Q: What does ML-HSE06 with spin–orbit coupling give for GaAs1−xPx (x = 0.0625)/Zn0.6875Cd0.3125S0.4375Se0.5625, (001) orientation, at the in-plane lattice constant of ZnSe (remark: this method failed a lab check)?
A: The hole barrier from the first layer into the second is 1.05 eV.

Task: estimate the ML-HSE06 result for As on Sc's site in ScAs in F-43m (remark: further charges may be stable).
Answer: transition level above valence band (+1/0) 0.89 eV

Task: estimate the ML-r2SCAN result for the neutral barium vacancy (V_Ba) in ordered Ba0.125Ca0.875NbF6 in P1, no. 1 (Ba-rich).
Answer: defect formation energy 5.61 eV

Task: estimate the ML-r2SCAN+U+rVV10 result for Cu2NiO3 in Pmmn.
Answer: shear modulus 61 GPa